Properties predicted by machine learning:

an ML model of a learned potential run on amorphous Ti51Ga31Y12Al6 oxide finished: ρ_mass = 4.5 g/cm3
an ML model of a learned potential run on melt-quenched amorphous silicon tantalum aluminum oxide (Si0.42Ta0.34Al0.24O2.05) finished: ρ_mass = 4.0 g/cm3